Estimated by a model fitted to DFT

Ag2BaSnS4(100)/trigonal La2O3(0001) stack; surrogate r2SCAN+rVV10; interface separation energy: 0.7 J m⁻²